Formula	Functional	Shortest distance across the interface [Å]
P2/c GdTaO4(001) on Pm-3m SrTiO3(100)	ML-r2SCAN+rVV10	1.95
Fd-3m Si(110) on P-4m2 HgCdTe2(100) [zincblende (110)], fit 4	ML-r2SCAN+rVV10	2.46